Surrogate-model predictions

Calculations on a sulfur–iron defect pair (S<sub>O</sub>–Fe<sub>i</sub>) in monoclinic hafnia [P2<sub>1</sub>/c] with estimated hybrid DFT (HSE06) (remark: shallow levels aren't counted) yield a (4+/3+) transition level below the conduction band of 4.28 eV. Calculations on a hydrogen–lithium defect pair (H<sub>i</sub>–Li<sub>i</sub>) in diamond (carbon) with surrogate hybrid DFT (HSE06) yield a binding energy E<sub>b</sub> (energy cost of separating the pair) for E<sub>F</sub> at the VBM of -0.36 eV. With estimated DFT (r2SCAN), we obtain for migration of the indium interstitial in bulk 2H-tungsten diselenide [P6<sub>3</sub>/mmc] (q = +3) a migration barrier of 1.4 eV. Calculations on a beryllium–antimony defect pair (Be<sub>Si</sub>–Sb<sub>Si</sub>) in Si (silicon) with ML-predicted hybrid DFT (HSE06) yield a binding energy E<sub>b</sub> (energy cost of separating the pair) for E<sub>F</sub> at the CBM of 1.14 eV.